Machine-learned estimates follow: all values approximate what the named method would give, and none is a calculation or measurement. Some random noise has been added.

Property: relaxed adhesion energy (work per area to split the interface, minimized over which surface keeps the impurity); system: the Ir (111)/B-type pentoxide-type Ta2O5 (111) junction incorporating 0.38 ML of F (remark: not checked against measurements); estimated r²SCAN value: 1.2 J/m^2.
Evaluating the interstitial-to-cluster binding energy for α-Ge containing the Mn_i defect attached to a dopant-vacancy complex of composition Se3V (remark: all defects neutral) with estimated HSE gives 1.84 eV.
When delafossite-type PdCoO2 (01-12) covered first with 1.0e15 Mg atoms per square centimetre and then with Au (111) (remark: not checked against measurements) is treated with estimated r²SCAN, the interfacial work of separation is 2.53 J/m^2.
The entry for Ga at a site normally held by Si at an interface site in the Ni3Ge/Si (111) stack (remark: an idealized interface) records the estimated r²SCAN interface segregation energy (referenced to the dopant inside the semiconductor, negative if the best interface site attracts it) as -0.53 eV.
In this work, the work of separation (relaxed, with the impurity staying on whichever surface gives the lower energy) for the Cu (001)/VSi-terminated A15-type V3Si (001) interface after the addition of B at 6.9 atoms per nm² (remark: this method has passed no lab check, and failed one on pairs that react) at the estimated r²SCAN+rVV10 level is about 4.1 J/m^2.
If you need the minimum segregation energy (interface minus semiconductor interior, at the most favourable site) for a substitutional As atom sitting between the TiC (rock salt) film and the Ge (111) surface (remark: an idealized interface), estimated r²SCAN gives -1.11 eV.
Question: For the Sn (white tin)/Ge (001) interface with the Fe_i defect (remark: an idealized interface), what is the interface segregation energy in estimated r²SCAN? Answer: -2.0 eV.
This section concerns the Cl_i defect at the interface of Si (001) with an overlayer of Ba (bcc) (remark: an idealized interface), whose bulk-to-interface segregation energy in estimated r²SCAN is about -7.4 eV.
Question: For an interface holding 1.4e15 C atoms per square centimetre between NiAl (110) and FeB-type TiB (101) (remark: not checked against measurements), what is the work of separation (relaxed separated slabs minus the joined interface, per unit area, with the impurity on its preferred side) in estimated r²SCAN? Answer: 2.16 J/m^2.
Our estimated HSE estimate of the total neutral-cluster binding energy for a single BiZnV defect in Ge is about 3.1 eV.
Estimated HSE predicts the pair binding energy for neutral defects (> 0 is attractive) for a vacancy of Ca next to interstitial O in CaF2 (Fm-3m) to be 3.1 eV.
Evaluating the relaxed work of separation (impurity left on the energetically preferred surface) for Os (0001) in contact with TiSi2 (010) (C54 type) across an interface containing 4.9 atoms/nm² of Mn (remark: this method has passed no lab check, and failed one on pairs that react) with estimated r²SCAN+rVV10 gives about 5.3 J/m^2.
For the Pd interstitial where amorphous Ga0.9Al0.1O1.5 meets Si (001) (remark: an idealized interface; a learned potential made the glass), we find the estimated r²SCAN segregation energy per dopant atom to be -0.1 eV.
We report the estimated HSE binding energy E_b (positive if bound) for neutral defects for Si on F's site next to interstitial Mo in CaF2 (Fm-3m) as 4.0 eV.
